A fitted model's guesses (not first-principles results).

We ran ML-DFT-r2SCAN on Rh₁₁Cu₆Be₆ (R3̄m) and found that its reflectance (λ = 450 nm) is 57.4 %.
When Y₂NbFe₅Si₂ (P4/mbm) is calculated with ML-DFT-r2SCAN, the reflectance (λ = 450 nm) is 50.6 %.
We ran ML-r2SCAN+rVV10 on SrPd₆Bi₂ (Immm) and found that its reflectance (λ = 450 nm) is 48.0 %.
We ran ML-DFT-r2SCAN on Mg₁₆CoNi₃Sb₄ (Immm) and found that its reflectance (λ = 450 nm) is 54.8 %.
When ScCrIn4O8 (Cmm2) is calculated with ML-r2SCAN+U, the reflectance (λ = 450 nm) is 13.8 %.
When NbTiRhIr (Pmmm) is calculated with ML-DFT-r2SCAN, the reflectance (λ = 450 nm) is 58.7 %.
When La₄PdP (P2/m) is calculated with ML-r2SCAN+rVV10, the reflectance (λ = 450 nm) is 39.1 %.
We ran ML-DFT-r2SCAN on Sr₂NbCr₅Ge₂ (P4/mbm) and found that its reflectance (λ = 450 nm) is 46.4 %.
We ran ML-DFT-r2SCAN on Sr₂Au₄Th₃Te (Pm) and found that its reflectance (λ = 450 nm) is 40.1 %.
When Mn₇Fe₇Si₈B₂ (Pm) is calculated with ML-DFT-r2SCAN, the reflectance (λ = 450 nm) is 47.5 %.
When Fe₂PaO₄ (C2/m) is calculated with ML-r2SCAN+U, the reflectance (λ = 450 nm) is 15.2 %.
When Nb₄AgPC₂ (P6̄m2) is calculated with ML-DFT-r2SCAN, the reflectance (λ = 450 nm) is 48.2 %.
We ran ML-DFT-r2SCAN on Mg₂LaSi₆ (P6/mmm) and found that its reflectance (λ = 450 nm) is 56.0 %.
When BaThCd₄ (P6/mmm) is calculated with ML-DFT-r2SCAN, the reflectance (λ = 450 nm) is 53.7 %.
We ran ML-DFT-r2SCAN on Cu₃Zn₂Al (Cmmm) and found that its reflectance (λ = 450 nm) is 61.4 %.
We ran ML-DFT-r2SCAN on Ni₆Ge₂Si (P6̄2m) and found that its reflectance (λ = 450 nm) is 49.4 %.
We ran ML-DFT-r2SCAN on La₅SnPIr₂Pt₃ (P4/nmm) and found that its reflectance (λ = 450 nm) is 44.7 %.
When VCoB₃ (Cmcm) is calculated with ML-DFT-r2SCAN, the reflectance (λ = 450 nm) is 51.3 %.
We ran ML-DFT-r2SCAN on PtCr12 (I4/mmm) and found that its reflectance (λ = 450 nm) is 53.9 %.
When Sc₃Ag₂Zn₃ (P6̄2m) is calculated with ML-DFT-r2SCAN, the reflectance (λ = 450 nm) is 51.1 %.
When IrPdCuGe (P1) is calculated with ML-DFT-r2SCAN, the reflectance (λ = 450 nm) is 50.4 %.
When Ba3Sc3Bi2B6Pd18Pt28 (P4/mmm) is calculated with ML-DFT-r2SCAN, the reflectance (λ = 450 nm) is 53.4 %.
We ran ML-DFT-r2SCAN on HfPt₂Y (P4/mmm) and found that its reflectance (λ = 450 nm) is 32.3 %.
We ran ML-DFT-r2SCAN on ordered Hf₀.₅Zr₀.₅Cu₂Al (P4/mmm) and found that its reflectance (λ = 450 nm) is 40.4 %.